# Properties predicted by machine learning for known or invented materials

compound	space group	system	method	remark	result
1L phosphorene on a Hf(0001) electrode	-	-	ML-r2SCAN+rVV10 with HSE06 band edges	this method failed a lab check	electron Schottky barrier 0.79 eV
amorphous Ge0.87Al0.13O1.05N0.59	-	-	ML-r2SCAN meta-GGA	a learned potential made the glass	ΔE_form -1.62 eV atom⁻¹
amorphous Zn0.5Si0.39Y0.11O0.85N0.4	-	-	ML-r2SCAN+rVV10	a learned potential made the glass	per-atom formation energy -1.96 eV atom⁻¹
amorphous Si₀.₆₅Al₀.₃₅O₁.₂₁₇N₀.₄₀₆	-	-	ML-r2SCAN with HSE06's shift	a learned potential made the glass; this method failed a lab check	estimated Tauc optical gap 5.67 eV
Cs2BaV2O7	#166	-	ML-r2SCAN+rVV10	-	static relative permittivity 9.7
amorphous (Al2O3)0.325(TiO2)0.358(SiO2)0.318	-	-	ML-HSE06 hybrid DFT	a learned potential made the glass	estimated energy gap including band tails 4.41 eV
ScTi3Mg2N2	#10	-	ML-r2SCAN meta-GGA	-	ΔH_f -1.06 eV atom⁻¹
InxGa1−xSb (x = 0.25)/AlxGa1−xSb (x = 0.0625) grown on In0.75Al0.25As(001)	-	-	ML-HSE06+SOC	this method failed a lab check	conduction band offset of Al0.0625Ga0.9375Sb with respect to In0.25Ga0.75Sb 0.16 eV
sodium zinc pyrophosphate	#14	-	ML-r2SCAN meta-GGA	-	modulus of rigidity 24.0 GPa
Ca(H2VO4)2·H2O	#2	-	ML-r2SCAN and r2SCAN+rVV10	-	ion-clamped dielectric constant 3.04
RhZn2Ge	#194	-	ML-r2SCAN meta-GGA	-	B_0 136 GPa
SrSi7P10	#1	Li-for-Sr substitution	ML-HSE06 hybrid DFT	further charges may be stable	(0/+) charge transition level above the VBM 0.26 eV
cadmium sulfide	#216	Er-for-Cd substitution	ML-r2SCAN with HSE06 band edges	further charges may be stable; 4f levels left out	(0/+) charge transition level above the VBM 2.07 eV
yttrium orthovanadate	#63	interstitial vanadium, at the defect's most favorable μ limit	ML-r2SCAN with HSE06 band edges	further charges may be stable	midgap formation energy 0.32 eV
amorphous Zn48W30In22 oxide	-	-	ML-r2SCAN+rVV10	a learned potential made the glass	density 6.35 g cm⁻³
tetragonal Pt3Ge(101) deposited on cubic KTaO3(110)	-	-	ML-r2SCAN+rVV10 with HSE06 band edges	this method failed a lab check	electron Schottky barrier 0.17 eV
CaScAg2	P4/mmm	(001) surface	ML-r2SCAN meta-GGA	-	surface formation energy 0.86 J/m2
Sc6TeO12	#148	-	ML-HSE06 hybrid DFT	-	estimated band-gap energy 5.36 eV
Mg4CuAl3	#123	-	ML-r2SCAN meta-GGA	-	unscreened plasma frequency 8.10 eV
Hf4DyN3	#139	-	ML-r2SCAN meta-GGA	4f levels left out	estimated band-gap energy 0.00 eV
CdZr on a-HfO2	-	-	ML-r2SCAN meta-GGA	a learned potential made the glass	rigid work of separation 1.76 J/m2
Fe(110) on YOF(0001) (rhombohedral oxyfluoride structure)	-	-	ML-r2SCAN+rVV10	this method failed a lab check	ideal work of separation 0.56 J/m2
Ca5Hf8Ti2Cu2Ir2	#15	pair of Ca_Ir and Ir_Ca antisite defects, charge: 0	ML-r2SCAN meta-GGA	-	energy cost of swapping two nearby atoms 2.78 eV
tin(II) metaphosphate	#14	-	ML-r2SCAN meta-GGA	-	hole effective mass 3.9 m_0